Estimates for ideal, clean interfaces

Compound & Method & Remark & Work of separation [J/m²] \\
\hline
YRh2(110)/CrSb(0001) interface & ML-predicted r2SCAN+rVV10 & - & 3.24 \\
Pd(111)/W2C(111) stack & ML-predicted r2SCAN+rVV10 & this method has passed no lab check, and failed one on pairs that react & 4.03 \\